These calculated values have been blurred a little, so none is exact

{"formula": "baddeleyite-type hafnium dioxide", "case": "scandium at the hafnium position complexed with silicon at the hafnium position", "xc": "approximate HSE06", "pair binding energy for neutral pair from neutral constituents (energy cost of separating the pair) [eV]": 0.85}